Estimates, from a fitted model

For each compound: ML-estimated formation enthalpy [eV per atom]; ML-estimated Young's modulus [GPa]; ML-estimated bulk modulus [GPa]
Ca9P5Br15 | -1.83 33.4 25
Rb4B3F13 | -3.21 18.1 15
LuGe2 | -0.62 121 90
K2S3O10 (space group C2/c) | -1.77 25.1 20
PbZn3Se4O12 | -1.27 54 45
CsGa3S5 | -1.12 39.9 26
Cl4CuNa2 | -1.54 24.4 22
Re7In3 | 0.17 235 220
Li4Sb9 | -0.29 41.7 33
YbTmO3 | -3.88 200 160
Dy2Cu2O5 | -2.53 139 120
BaCd3P | -0.52 70 45
CsTi3O8 | -2.96 135 100
KIn(SeO4)2 | -1.27 44.0 27
CeTi2S6 | -1.66 67 55
K2NiBr4 | -1.45 19.4 14
Ca2Cu5F14 | -2.57 80 65
AgCoSe2 | -0.29 62 73
K5B6S6 | -0.81 31.5 23
ReH4NS4 | -0.27 19.1 13
Y4Al23Ru6 | -0.58 186 120
PbFeO3 | -1.41 144 130
Sr2TbNbO6 | -3.40 184 140
ZnNi3 | -0.17 182 160